Machine-learning estimates, not calculations

When rhombohedral RbTbSe$_2$(10$\bar{1}$4) on cuprite Cu$_2$O(110) is calculated with ML-estimated r²SCAN+rVV10, the work of separation is 1.15 J/m².
We ran ML-estimated r²SCAN+rVV10 on bcc Ra(110) on CsCl-type TbZn(110) and found that its work of separation is 1.38 J/m².
When Fm-3m TaC(100) on P42/mnm MgF2(100) is calculated with ML-estimated r²SCAN+rVV10 (remark: this method failed a lab check: work of separation), the work of separation is 0.53 J/m².
We ran ML-estimated r²SCAN+rVV10 on P-4m2 AlInP2(100) [zincblende (110)] on Pnma LaFeO3(100) and found that its work of separation is 2.04 J/m².
We ran ML-estimated r²SCAN+rVV10 on α-W(100) on SiC(100) [F$\bar{4}$3m] (remark: this method failed a lab check: work of separation) and found that its work of separation is 6.16 J/m².
When tetragonal VNi$_3$(001) on bcc Cr(100) is calculated with ML-estimated r²SCAN+rVV10, the work of separation is 4.36 J/m².
When fcc Pd(100) on cubic Mo$_3$Ga(110) is calculated with ML-estimated r²SCAN+rVV10, the work of separation is 4.84 J/m².
When β′-NbRu(110) on β-KBiS$_2$(10$\bar{1}$4) is calculated with ML-estimated r²SCAN+rVV10 (remark: this method failed a lab check: work of separation), the work of separation is 2.47 J/m².
When tetragonal WSi$_2$(001) on hexagonal Ti(10$\bar{1}$0) is calculated with ML-estimated r²SCAN+rVV10, the work of separation is 4.76 J/m².
When cubic Ba$_3$SnO(100) on tetragonal NbP(103) is calculated with ML-estimated r²SCAN+rVV10, the work of separation is 1.75 J/m².
When orthorhombic GeS(100) on trigonal SrGeTeO$_6$(11$\bar{2}$0) is calculated with ML-estimated r²SCAN+rVV10, the work of separation is 1.12 J/m².
When Fm-3m KBr(100) on P42/mnm GeO2(100) is calculated with ML-estimated r²SCAN+rVV10, the work of separation is 0.31 J/m².
When hexagonal SrAg$_5$(10$\bar{1}$0) on tetragonal Sn(101) is calculated with ML-estimated r²SCAN+rVV10, the work of separation is 1.5 J/m².
When I4/mmm TiAl3(001) on I-42d CuGaSe2(101) is calculated with ML-estimated r²SCAN+rVV10 (remark: this method failed a lab check: work of separation), the work of separation is 1.85 J/m².
When C15 YRh$_2$(110) on monoclinic InNbO$_4$(110) is calculated with ML-estimated r²SCAN+rVV10 (remark: this method failed a lab check: work of separation), the work of separation is 3.04 J/m².
We ran ML-estimated r²SCAN+rVV10 on the NiSi(210)–RuAl(110) interface (remark: this method has passed no lab check, and failed one on pairs that react) and found that its work of separation is 3.74 J/m².